Values estimated by a neural network for known or invented materials (not simulated directly)

ML-r²SCAN run on K5Na3P3Nb5O24 (P1) finished: predicted band gap = 2.92 eV
ML-r²SCAN run on Mg2CaLi15F21 (Cmcm, no. 63) finished: average electron effective mass = 0.72 mₑ
ML-HSE06 run on Pt2SnS6 (C2/m), N on S's site (remark: further charges may be stable) finished: (0/-) acceptor level above the valence band = 1.06 eV
ML-r²SCAN run on TiY4Sb2S6O6 (P21, no. 4), at 300 K finished: isotopically pure lattice thermal conductivity = 1.75 W/(m·K)
ML-r²SCAN run on Rh2VNb5 (P-4m2, no. 115) finished: modulus of elasticity in shear = 98 GPa
ML-r²SCAN run on Os2Si (Pnma) finished: formation energy from the elements = -0.12 eV/atom
ML-r2SCAN+rVV10 run on SnZnCdSb2S (P3m1, no. 156) finished: modulus of elasticity in shear = 20.4 GPa
ML-r2SCAN and r2SCAN+rVV10 run on BiTe2 (C2/m) finished: static k value = 60.9
ML-r²SCAN run on Na3Yb (Pm-3m, no. 221) finished: bulk modulus K = 12.4 GPa
ML-r2SCAN+rVV10 run on cubic bismuth ruthenate (100) with a cubic thallium bromide (110) overlayer (remark: this method failed a lab check) finished: work of separation (WoS) = 0.67 J/m^2
ML-r2SCAN+rVV10 with HSE06 band edges run on cubic rubidium selenide (110)/cubic silicon(111) interface finished: VBO (Rb2Se − Si) = -1.73 eV
ML-HSE06 run on Si-Al-Sc-Ti-O-N glass (cation ratio Si:Al:Sc:Ti = 63:27:7:3, N/(N+O) = 0.36) (remark: a learned potential made the glass) finished: predicted gap with tail states = 3.78 eV